formula; theory; result
CaMoO4(101)/LiBr(100) stack; ML-r2SCAN+rVV10 with HSE06 band edges; VBO (CaMoO4 relative to LiBr) -1.34 eV
La2Zr2O7(110)/PtP2(110) stack, coincidence cell 2; ML-r2SCAN+rVV10 with HSE06 band edges; VBO (La2Zr2O7 relative to PtP2) -2.33 eV